Surrogate-model predictions

{"formula": "hafnia", "sg": "#29", "case": "nitrogen interstitial migration, polar orthorhombic, -3 charge state", "xc": "ML-predicted HSE06", "migration barrier [eV]": 1.3}
{"formula": "2H-tungsten diselenide", "case": "complex formed by a substitutional niobium impurity at the tungsten site and a substitutional lanthanum impurity at the tungsten site", "xc": "surrogate HSE06", "remark": "shallow levels aren't counted", "(-/2-) thermodynamic transition level above the valence band edge [eV]": 0.89}
{"formula": "zinc-blende gallium arsenide", "case": "complex formed by nitrogen in an interstitial position and a substitutional boron impurity at the gallium site", "xc": "ML-predicted HSE06", "binding energy of the complex (energy released on pairing) for B_Ga^{×} + N_i^{×} → (B_Ga-N_i)^{×} [eV]": 0.66}
{"formula": "hafnium silicate", "sg": "#141", "case": "complex formed by manganese in an interstitial position and a substitutional aluminum impurity at the hafnium site", "xc": "ML-predicted HSE06", "remark": "shallow levels aren't counted", "(2+/+) thermodynamic transition level above the valence band edge [eV]": 2.26}
{"formula": "wurtzite AlN", "sg": "P63mc", "case": "Mg on Al's site next to Sn on Al's site", "xc": "ML-estimated HSE06", "binding energy of the complex (energy released on pairing) for Mg_Al′ + Sn_Al^{•} → (Mg_Al-Sn_Al)^{×} [eV]": 0.56}
{"formula": "wurtzite GaN", "sg": "P63mc", "case": "C on Ga's site next to interstitial O", "xc": "estimated HSE06", "remark": "shallow levels aren't counted", "(2+/+) thermodynamic transition level below the conduction band edge [eV]": 2.94}
{"formula": "ordered Hf0.5Zr0.5O2", "sg": "#7", "case": "complex formed by a substitutional aluminum impurity at the hafnium site and a substitutional silver impurity at the zirconium site, chemically ordered alloy", "xc": "ML-predicted HSE06", "remark": "shallow levels aren't counted", "(3-/4-) thermodynamic transition level below the conduction band edge [eV]": 3.47}
{"formula": "4H-silicon carbide", "sg": "#186", "case": "complex formed by sodium in an interstitial position and a substitutional boron impurity at the carbon site", "xc": "ML-HSE06", "remark": "shallow levels aren't counted", "(+/0) thermodynamic transition level below the conduction band edge [eV]": 2.93}
{"formula": "yttrium fluoride", "sg": "#62", "case": "boron interstitial migration, orthorhombic, +1 charge state", "xc": "estimated HSE06", "migration barrier [eV]": 1.06}
{"formula": "C-type scandia", "case": "complex formed by lithium in an interstitial position and a substitutional aluminum impurity at the scandium site", "xc": "ML-HSE06", "binding energy of the complex (energy released on pairing) for EF at the CBM [eV]": 0.46}
{"formula": "zinc-blende indium phosphide", "sg": "#216", "case": "complex formed by a substitutional titanium impurity at the indium site and a substitutional magnesium impurity at the indium site", "xc": "surrogate HSE06", "binding energy of the complex (energy released on pairing) for EF at midgap [eV]": 0.31}
{"formula": "BN", "sg": "F-43m", "case": "Be migration by the vacancy mechanism, zinc-blende, on B's site, paired with a vacancy of B, charge -4", "xc": "estimated r2SCAN", "migration barrier [eV]": 2.92}